Surrogate-model predictions

AlN, Pt(i) in the +2 charge state, wurtzite; surrogate r2SCAN; hopping barrier for long-range diffusion: 1.65 eV
Si3N4 (P63/m), I atom at an interstitial site in charge state +1, β-phase; estimated HSE06; diffusion barrier: 0.25 eV
BAs (F-43m), Te migration by the interstitial mechanism, zinc-blende, charge -2; estimated r2SCAN; migration barrier: 1.69 eV
CoSi2 (Fm-3m), As migration by the vacancy mechanism, fluorite-type, on Co's site, paired with a vacancy of Co; surrogate r2SCAN; rate-limiting migration barrier: 3.05 eV
LaAlO3, +4 state of Zr on interstitial sites, rhombohedral; ML-predicted r2SCAN; migration energy: 2.76 eV
ZnTe, interstitial H with charge -1, zinc-blende; ML-estimated r2SCAN; diffusion barrier: 0.86 eV
SiC (F-43m), C-site Bi with an adjacent C vacancy carrying total charge -2, 3C; ML-estimated r2SCAN; migration energy: 4.84 eV
CdTe (F-43m), mobile interstitial Y in charge state +1, zinc-blende; ML-estimated r2SCAN; migration energy: 0.99 eV